Estimated by a model fitted to DFT

surrogate HSE gives interstitial cobalt (Co<sub>i</sub>) diffusion in In<sub>2</sub>O<sub>3</sub> (indium sesquioxide) (No. 206) (bixbyite, q=+1) a migration barrier of 0.8 eV. ML-HSE predicts that a chlorine atom occupying an oxygen lattice site next to a manganese interstitial defect in alpha-aluminium oxide has a binding energy (positive if they attract) (Fermi level at mid-gap) of -0.24 eV. estimated HSE gives Mg on B's site next to interstitial F in BN (F-43m) (remark: shallow levels aren't counted) a transition level above valence band (+1/0) of 0.17 eV. ML-r²SCAN gives vacancy-assisted diffusion of substitutional silver on nitrogen sites in TaN (tantalum mononitride) (No. 187) (WC-type) a migration barrier of 5.08 eV. surrogate HSE gives an arsenic atom occupying a germanium lattice site next to a boron atom occupying a germanium lattice site in rutile germanium oxide (remark: shallow levels aren't counted) a transition level above valence band (+1/0) of 0.27 eV. estimated HSE predicts that interstitial K next to interstitial N in wurtzite GaN (P63mc) has a binding energy (positive if they attract) (between neutral defects) of 1.79 eV. ML-estimated HSE gives In on Zr's site next to Si on Zr's site in monoclinic ZrO2 (P21/c) a binding energy (positive if they attract) (In_Zr(+1) + Si_Zr(+1) → In_Zr–Si_Zr(+2)) of 0.48 eV. ML-HSE gives P on Al's site next to Zn on Al's site in zinc-blende AlAs (F-43m) a binding energy (positive if they attract) (P_Al(0) + Zn_Al(-1) → P_Al–Zn_Al(-1)) of 0.13 eV. ML-predicted HSE predicts that an aluminum atom occupying a gallium lattice site next to a hydrogen interstitial defect in GaP (gallium(III) phosphide) has a binding energy (positive if they attract) (Al_Ga(0) + H_i(-1) → Al_Ga–H_i(-1)) of 0.25 eV. ML-predicted HSE gives an iodine atom occupying a sulfur lattice site next to a niobium atom occupying a zinc lattice site in sphalerite (zinc(II) sulfide) a binding energy (positive if they attract) (I_S(+1) + Nb_Zn(0) → I_S–Nb_Zn(+1)) of 0.39 eV. ML-HSE predicts that a magnesium atom occupying an yttrium lattice site next to a tungsten atom occupying an yttrium lattice site in cubic yttrium(III) oxide (No. 206) has a binding energy (positive if they attract) (Fermi level at mid-gap) of 0.81 eV. ML-estimated HSE predicts that a tantalum atom occupying a hafnium lattice site next to a lithium interstitial defect in baddeleyite-type hafnium dioxide has a binding energy (positive if they attract) (Ta_Hf(+1) + Li_i(+1) → Ta_Hf–Li_i(+2)) of -0.13 eV. surrogate HSE predicts that a gallium atom occupying a carbon lattice site next to a nitrogen atom occupying a carbon lattice site in 4H-silicon carbide (remark: shallow levels aren't counted) has a transition level below conduction band (+1/0) of 2.35 eV. ML-predicted r²SCAN predicts that interstitial palladium (Pd<sub>i</sub>) diffusion in GaAs (gallium(III) arsenide) (q=0) has a migration barrier of 0.33 eV. surrogate HSE gives F on N's site next to Na on Si's site in Si2N2O (Cmc21) (remark: shallow levels aren't counted) a transition level above valence band (+2/+1) of 0.15 eV. surrogate HSE predicts that a titanium atom occupying a tin lattice site next to a zinc atom occupying a tin lattice site in rutile stannic oxide has a binding energy (positive if they attract) (Fermi level at the conduction band's bottom) of 0.33 eV. surrogate HSE gives a hydrogen interstitial defect next to a potassium interstitial defect in rutile titania (No. 136) a binding energy (positive if they attract) (between neutral defects) of -0.04 eV. surrogate HSE gives Si on O's site next to interstitial vanadium (V, which isn't a vacancy) in beta-Ga2O3 (C2/m) (remark: shallow levels aren't counted) a transition level above valence band (0/-1) of 3.84 eV. ML-estimated HSE predicts that an arsenic atom occupying a zinc lattice site next to a silicon atom occupying a zinc lattice site in ZnO (zinc(II) oxide) has a binding energy (positive if they attract) (between neutral defects) of -0.82 eV. ML-predicted HSE predicts that a niobium atom occupying a silicon lattice site next to a native oxygen interstitial in α-quartz silicon dioxide (No. 154) (remark: shallow levels aren't counted) has a transition level above valence band (-2/-3) of 7.62 eV. surrogate HSE predicts that a phosphorus substitutional next to a native silicon interstitial in Si (silicon) has a binding energy (positive if they attract) (Fermi level at mid-gap) of 0.49 eV. ML-HSE predicts that Sn on Mo's site next to interstitial vanadium (V, which isn't a vacancy) in 2H-MoS2 (P63/mmc) has a binding energy (positive if they attract) (Sn_Mo(-1) + vanadium_i(+2) → Sn_Mo–vanadium_i(+1)) of 1.3 eV. estimated HSE predicts that C on O's site next to Cl on O's site in rhombohedral LaAlO3 (R-3c) has a binding energy (positive if they attract) (between neutral defects) of 2.91 eV. ML-predicted HSE gives a bromine atom occupying an arsenic lattice site next to a manganese interstitial defect in zincblende boron arsenide (remark: shallow levels aren't counted) a transition level above valence band (+1/0) of 1.32 eV.